Surrogate-model predictions

- w-aluminium nitride, pair made of Cr in an interstitial position and a N vacancy defect: surrogate hybrid DFT (HSE06) binding energy (positive if they attract) (v_N(+1) + Cr_i(+1) → v_N–Cr_i(+2)) 0.58 eV
- 2H-moly disulfide (P6_3/mmc, no. 194), pair made of K in an interstitial position and Re incorporated on the Mo sublattice: ML-estimated hybrid DFT (HSE06) binding energy (positive if they attract) (Re_Mo(0) + K_i(+1) + e⁻ → Re_Mo–K_i(0)) -0.04 eV
- Si2N2O (Cmc21), Zn on Si's site next to interstitial K: ML-estimated hybrid DFT (HSE06) binding energy (positive if they attract) (Zn_Si(-2) + K_i(+1) → Zn_Si–K_i(-1)) 2.02 eV
- monoclinic ZrO2 (P21/c), C on Zr's site next to a vacancy of O: ML-estimated hybrid DFT (HSE06) (remark: shallow levels aren't counted) transition level above valence band (-2/-3) 4.76 eV
- 2H-WSe2 (P63/mmc), N on Se's site next to S on Se's site: ML-estimated hybrid DFT (HSE06) binding energy (positive if they attract) (N_Se(0) + S_Se(0) → N_Se–S_Se(0)) -0.01 eV
- zinc-blende indium monophosphide (F-43m, no. 216), pair made of Sc incorporated on the In sublattice and Cd incorporated on the In sublattice: estimated hybrid DFT (HSE06) binding energy (positive if they attract) (Cd_In(-1) + Sc_In(0) → Cd_In–Sc_In(-1)) 0.01 eV
- diamond cubic Si (Fd-3m), Ag on Si's site next to interstitial Mn: ML-predicted hybrid DFT (HSE06) (remark: shallow levels aren't counted) transition level above valence band (+2/+1) 0.09 eV
- baddeleyite-type hafnium(IV) oxide, pair made of vanadium in an interstitial position and S incorporated on the O sublattice: estimated hybrid DFT (HSE06) binding energy (positive if they attract) (between neutral defects) 0.5 eV
- α-gallium mononitride, pair made of Mn in an interstitial position and W incorporated on the Ga sublattice: ML-predicted hybrid DFT (HSE06) binding energy (positive if they attract) (W_Ga(0) + Mn_i(0) → W_Ga–Mn_i(0)) 1.27 eV
- Ag (Fm-3m), F migration by the vacancy mechanism, fcc, on Ag's site, paired with a vacancy of Ag: surrogate DFT (r2SCAN) migration barrier 0.45 eV
- rhombohedral lithium metatantalate (R3c, no. 161), diffusion of interstitial As, singly negative: ML-estimated DFT (r2SCAN) migration barrier 0.72 eV
- 4H-carborundum, pair made of the C self-interstitial and Ag incorporated on the C sublattice: ML-estimated hybrid DFT (HSE06) binding energy (positive if they attract) (Ag_C(-1) + C_i(+1) → Ag_C–C_i(0)) 3.22 eV
- zinc-blende ZnS (F-43m, no. 216), pair made of a S vacancy defect and Br incorporated on the S sublattice: surrogate hybrid DFT (HSE06) (remark: shallow levels aren't counted) transition level above valence band (0/-1) 2.8 eV
- argutite (germanium(IV) oxide), pair made of W incorporated on the Ge sublattice and Cl incorporated on the O sublattice: estimated hybrid DFT (HSE06) binding energy (positive if they attract) (Cl_O(+1) + W_Ge(+1) → Cl_O–W_Ge(+2)) -0.43 eV
- cubic diindium trioxide, pair made of Cr in an interstitial position and K incorporated on the In sublattice: ML-estimated hybrid DFT (HSE06) binding energy (positive if they attract) (K_In(-1) + Cr_i(+3) → K_In–Cr_i(+2)) 2.27 eV
- beta-gallium sesquioxide, pair made of K in an interstitial position and Ti incorporated on the Ga sublattice: ML-estimated hybrid DFT (HSE06) (remark: shallow levels aren't counted) transition level above valence band (+2/+1) 3.13 eV
- InGaZnO4 (indium gallium zinc oxide) (P2/m, no. 10), pair made of Si incorporated on the Zn sublattice and B incorporated on the Ga sublattice, ordered alloy: surrogate hybrid DFT (HSE06) binding energy (positive if they attract) (B_Ga(0) + Si_Zn(+2) → B_Ga–Si_Zn(+2)) 0.28 eV
- cubic Y2O3 (Ia-3), Ca on Y's site next to Zn on Y's site: ML-hybrid DFT (HSE06) binding energy (positive if they attract) (Ca_Y(-1) + Zn_Y(0) → Ca_Y–Zn_Y(-1)) 0.27 eV
- zircon-type ZrSiO4, pair made of Cu incorporated on the Si sublattice and As incorporated on the Zr sublattice: surrogate hybrid DFT (HSE06) binding energy (positive if they attract) (As_Zr(+1) + Cu_Si(-1) → As_Zr–Cu_Si(0)) 1.15 eV
- A-type lanthanum sesquioxide, pair made of Sb incorporated on the La sublattice and F incorporated on the O sublattice: ML-hybrid DFT (HSE06) binding energy (positive if they attract) (F_O(+1) + Sb_La(-2) → F_O–Sb_La(-1)) 0.59 eV
- rhombohedral LaAlO3 (R-3c), Ag on Al's site next to Ba on Al's site: ML-predicted hybrid DFT (HSE06) binding energy (positive if they attract) (Fermi level at the valence band's top) 0.07 eV
- diamond-cubic carbon (Fd-3m, no. 227), diffusion of interstitial Br, net charge 0: ML-estimated DFT (r2SCAN) migration barrier 4.95 eV
- β-trisilicon tetranitride, pair made of Si on the N site and Ag incorporated on the Si sublattice: ML-hybrid DFT (HSE06) (remark: shallow levels aren't counted) transition level above valence band (-1/-2) 3.32 eV
- ordered Hf0.5Zr0.5O2 (Pc, no. 7), pair made of a Zr vacancy defect and Zn incorporated on the Hf sublattice, ordered alloy: ML-estimated hybrid DFT (HSE06) binding energy (positive if they attract) (between neutral defects) 1.35 eV